A fitted model's guesses for known or invented materials (not simulated directly)

strontium nitride in R-3c
functional: ML-r2SCAN+rVV10
modulus of rigidity (G): 27.4 GPa